intermetallic NbAgAu₄ (P4/mmm, tetragonal) by ML-DFT (r2SCAN) → phonon-limited resistivity at 300 K 10.6 μΩ cm
intermetallic HoIr₆Sn₆ (P6/mmm, hexagonal) by ML-DFT (PBEsol) → phonon-limited resistivity at 300 K 31.0 μΩ cm